Estimated by a model fitted to DFT

We ran surrogate HSE06 on the O_Si-Ti_Si pair in 4H-SiC (remark: shallow levels aren't counted) and found that its 0/-1 ionization level above the VBM is 2.72 eV.
We ran ML-estimated HSE06 on the first-neighbour pair formed by Cu substituting for Ga and W at a site normally held by Ga in β-Ga2O3 (remark: shallow levels aren't counted) and found that its transition level above valence band (0/-1) is 3.19 eV.
When the first-neighbour pair formed by one Mn atom in an interstitial position and one H atom in an interstitial position in zinc-blende SiGe (an ordered alloy) is calculated with ML-predicted HSE06 (remark: shallow levels aren't counted), the +1/0 thermodynamic level below the CBM is 0.54 eV.
When the B_Si-C_i pair in alpha-quartz SiO2 is calculated with ML-HSE06, the binding energy when E_F lies at the valence band's top is 2.77 eV.
When a complex of a single Y atom replacing Zn and substitutional As on the Zn site at nearest-neighbour separation in zinc-blende ZnS (F-43m) is calculated with ML-estimated HSE06 (remark: shallow levels aren't counted), the +2/0 level relative to the VBM is 1.72 eV.
We ran surrogate HSE06 on La in place of one Ca atom next to a S_F substitution in fluorite CaF2 and found that its binding energy (positive if they attract) (La_Ca(+1) + S_F(+3) → La_Ca–S_F(+4)) is -1.09 eV.
When the Ta interstitial [+2] in LaAlO3 (rhombohedral) is calculated with ML-predicted HSE06, the migration barrier is 1.96 eV.
We ran ML-HSE06 on Fe on Si's site next to S on N's site in β-Si3N4 and found that its stabilization energy of the pair in Fe_Si(-2) + S_N(-1) → Fe_Si–S_N(-3) is 0.19 eV.
When a complex of Pt in place of one Si atom and interstitial Cl in Si-I is calculated with ML-estimated HSE06, the binding energy associated with Pt_Si(-1) + Cl_i(0) → Pt_Si–Cl_i(-1) is 1.37 eV.
When Si on Hf's site next to interstitial C in monoclinic HfO2 is calculated with ML-estimated HSE06 (remark: shallow levels aren't counted), the location of ε(+1/0) above the valence band edge is 3.29 eV.
We ran ML-estimated HSE06 on the Li-on-Zr substitution and As substituting for Zr on neighbouring sites in m-ZrO2 and found that its neutral binding energy is 3.19 eV.
We ran ML-estimated r2SCAN on interstitial Hf with charge +2 in Sc2O3 (Ia-3) (bixbyite) and found that its energy barrier for diffusion (excluding formation) is 2.24 eV.